Values estimated by a neural network for known or invented materials.

[ML-r2SCAN+rVV10 with HSE06 band edges] 1L-HfS2 contacted by Co(0001) (remark: this method failed a lab check): electron injection barrier = 0.30 eV